Machine-learning estimates, not calculations

Calculations on Mo (100) [Im-3m] on a SrS (100) [Fm-3m] substrate with ML-predicted r2SCAN+rVV10 (remark: this method failed a lab check: work of separation) yield a work of separation of 1.25 J/m².

Calculations on Hf3Ge2 (110) [P4/mbm] on a Ti5Si3 (10-10) [P63/mcm] substrate with ML-predicted r2SCAN+rVV10 yield a work of separation of 3.97 J/m².

Calculations on Co2B (101) [I4/mcm] on an OsSb2 (010) [Pnnm] substrate with ML-predicted r2SCAN+rVV10 (remark: this method failed a lab check: work of separation) yield a work of separation of 2.3 J/m².

With ML-predicted r2SCAN+rVV10, we obtain for Fm-3m LaSe(100) on R-3m RbSmSe2(10-11) (remark: this method failed a lab check: work of separation) a work of separation of 0.59 J/m².

With ML-predicted r2SCAN+rVV10, we obtain for the Ce (001)–CdF2 (111) interface (remark: this method failed a lab check: a work of adhesion's change between two substrates) a work of separation of 2.59 J/m².

With ML-predicted r2SCAN+rVV10, we obtain for PdCu3 (111) [Pm-3m] on a SrO (100) [Fm-3m] substrate (remark: this method failed a lab check: work of separation) a work of separation of 0.89 J/m².

With ML-predicted r2SCAN+rVV10, we obtain for LiGa (111) [Fd-3m] on a NbPd3 (001) [I4/mmm] substrate a work of separation of 2.53 J/m².

Calculations on AlB2 (0001) [P6/mmm] on a MgTe (11-20) [P63mc] substrate with ML-predicted r2SCAN+rVV10 (remark: this method failed a lab check: work of separation) yield a work of separation of 0.47 J/m².

With ML-predicted r2SCAN+rVV10, we obtain for LaRh2 (100) [Fd-3m] on a Pd7Se2 (001) [P21/c] substrate a work of separation of 3.63 J/m².

With ML-predicted r2SCAN+rVV10, we obtain for Pm-3m SrMg(100) on P21/m Pt6Si5(001) a work of separation of 3 J/m².

With ML-predicted r2SCAN+rVV10, we obtain for Cu3Au (110) [Pm-3m] on an AlSb (110) [F-43m] substrate (remark: this method failed a lab check: work of separation) a work of separation of 1.62 J/m².

With ML-predicted r2SCAN+rVV10, we obtain for HfO2 (011) [Pbca] on an AlPO4 (10-10) [P3121] substrate a work of separation of 1.61 J/m².

With ML-predicted r2SCAN+rVV10, we obtain for Au (110) [Fm-3m] on a Li3NbO4 (100) [I-43m] substrate (remark: this method failed a lab check: work of separation) a work of separation of 0.63 J/m².

Calculations on NbGa3 (001) [I4/mmm] on a TiAl3 (101) [I4/mmm] substrate with ML-predicted r2SCAN+rVV10 yield a work of separation of 3.09 J/m².

Calculations on Zr5Si3 (10-10) [P63/mcm] on a RbAu (110) [Pm-3m] substrate with ML-predicted r2SCAN+rVV10 (remark: this method failed a lab check: work of separation) yield a work of separation of 1.62 J/m².

With ML-predicted r2SCAN+rVV10, we obtain for CuS2 (110) [Pa-3] on a Zr5Ge3 (10-10) [P63/mcm] substrate a work of separation of 4.21 J/m².

With ML-predicted r2SCAN+rVV10, we obtain for TiB2 (10-12) [P6/mmm] on a Ti3SiC2 (10-12) [P63/mmc] substrate a work of separation of 4.55 J/m².

With ML-predicted r2SCAN+rVV10, we obtain for Cu3Au(111) on NbN(001) (rock salt structure) (remark: this method has passed no lab check, and failed one on pairs that react) a work of separation of 1.9 J/m².

Calculations on P-62m Pd2Si(10-10) on Fm-3m SrS(100) with ML-predicted r2SCAN+rVV10 (remark: this method failed a lab check: work of separation) yield a work of separation of 0.96 J/m².

With ML-predicted r2SCAN+rVV10, we obtain for Pm-3m SrTl(110) on R-3m LiRhO2(10-14) (remark: this method failed a lab check: work of separation) a work of separation of 2.37 J/m².

Calculations on MgCu2 (100) [Fd-3m] on a RuSi (110) [P213] substrate with ML-predicted r2SCAN+rVV10 (remark: this method failed a lab check: work of separation) yield a work of separation of 3.05 J/m².

With ML-predicted r2SCAN+rVV10, we obtain for NbGa3 (001) [I4/mmm] on a Zr3Si (100) [P42/n] substrate a work of separation of 3.35 J/m².

With ML-predicted r2SCAN+rVV10, we obtain for Fm-3m LaTe(100) on Cmcm MgTi2O5(110) (remark: this method failed a lab check: work of separation) a work of separation of 1 J/m².

With ML-predicted r2SCAN+rVV10, we obtain for ScRh3 (100) [Pm-3m] on a Cr5B3 (001) [I4/mcm] substrate a work of separation of 6.22 J/m².

With ML-predicted r2SCAN+rVV10, we obtain for BaNbO3 (100) [Pm-3m] on a MnAs (10-10) [P63/mmc] substrate a work of separation of 1 J/m².

With ML-predicted r2SCAN+rVV10, we obtain for Nb3Pt (110) [Pm-3n] on a CaCN2 (01-12) [R-3m] substrate (remark: this method failed a lab check: work of separation) a work of separation of 1.65 J/m².

Calculations on Fm-3m VN(100) on P63/mcm Hf5Si3(0001) with ML-predicted r2SCAN+rVV10 yield a work of separation of 2.32 J/m².

Calculations on HoMg (110) [Pm-3m] on a ScS (100) [Fm-3m] substrate with ML-predicted r2SCAN+rVV10 yield a work of separation of 1.37 J/m².

Calculations on YbPd (110) [Pm-3m] on a W2C (010) [Pbcn] substrate with ML-predicted r2SCAN+rVV10 yield a work of separation of 3.08 J/m².

Calculations on Fm-3m VH2(111) on I4/mmm In(101) with ML-predicted r2SCAN+rVV10 yield a work of separation of 1.1 J/m².

With ML-predicted r2SCAN+rVV10, we obtain for the K (110)–Pd2Si (0001) interface (remark: this method has passed no lab check, and failed one on pairs that react) a work of separation of 1.26 J/m².

Calculations on Pm-3n W(111) on R-3m KYS2(0001) with ML-predicted r2SCAN+rVV10 (remark: this method failed a lab check: work of separation) yield a work of separation of 0.38 J/m².